# Predictions of a model fitted to DFT for real and hypothetical materials

[ML-r2SCAN+rVV10] Th2K2Se5 [#154]: hole eff. mass = 1.76 m₀
[ML-r2SCAN] MoRa3O6 [#148]: hole eff. mass = 5.3 m₀
[ML-r2SCAN+rVV10] C4H3N3 [#7]: hole eff. mass = 6.3 m₀
[ML-r2SCAN] AgZn2Ca2Ba4S2F12 [#2]: hole eff. mass = 3.20 m₀
[ML-r2SCAN+rVV10, averaged at 300 K] C16H20N4O4 [#2]: average hole effective mass = 5.7 m₀
[ML-r2SCAN, averaged at 300 K, over all directions] Mo2Al2NbTaO14 [#14]: average hole effective mass = 7.3 m₀
[ML-r2SCAN+rVV10] Hf3Rb4Cs2I12Br6 [#136]: hole eff. mass = 1.58 m₀
[ML-r2SCAN+U] La2BaP4I2O21 [#2]: hole eff. mass = 10.5 m₀
[ML-r2SCAN] SrNaPS4 [#11]: hole eff. mass = 1.19 m₀
[ML-r2SCAN+rVV10] C11H15NO3 [#2]: hole eff. mass = 9.7 m₀
[ML-r2SCAN] Mo5VCu6AgO24 [#1]: hole eff. mass = 15.2 m₀
[ML-r2SCAN+rVV10] AlMgAsTe [#156]: hole eff. mass = 0.69 m₀
[ML-r2SCAN+rVV10] Cd4ScCl7 [#12]: hole eff. mass = 1.10 m₀
[ML-r2SCAN+rVV10] C6H4Ag2N2O5 [#14]: hole eff. mass = 5.8 m₀
[ML-r2SCAN+rVV10] C10H10CdCl2B2 [#14]: hole eff. mass = 4.2 m₀
[ML-r2SCAN+rVV10] Ga4ReTe7 [#31]: hole eff. mass = 1.47 m₀